Estimates for ideal, clean interfaces

P63/mmc AuSn(0001) on P42/mnm GeO2(100) by ML-predicted r2SCAN+rVV10 (remark: this method failed a lab check: work of separation) -> work of separation 0.5 J/m^2
SnO (001) [P4/nmm] covered by TiRu (111) [Pm-3m] by ML-predicted r2SCAN+rVV10 (remark: this method failed a lab check: work of separation) -> work of separation 2 J/m^2
TlInS2 (10-12) [P6_3/mmc] covered by GaP (110) [F-43m] by ML-predicted r2SCAN+rVV10 -> work of separation 0.8 J/m^2
Ni3N (0001) [P6_322] covered by MnPt (001) [P4/mmm] by ML-predicted r2SCAN+rVV10 -> work of separation 4.3 J/m^2
Zr2Si (211) [I4/mcm] covered by MnAl (001) [P4/mmm] by ML-predicted r2SCAN+rVV10 -> work of separation 3.6 J/m^2
TiB (001) [Pnma] covered by Pd16S7 (110) [I-43m] by ML-predicted r2SCAN+rVV10 -> work of separation 3.9 J/m^2
MgB2 (0001) [P6/mmm] covered by Co2B (101) [I4/mcm] by ML-predicted r2SCAN+rVV10 -> work of separation 4.4 J/m^2
Cd2GeAs4 (001) [Pnma] covered by SnO (001) [P4/nmm] by ML-predicted r2SCAN+rVV10 -> work of separation 0.3 J/m^2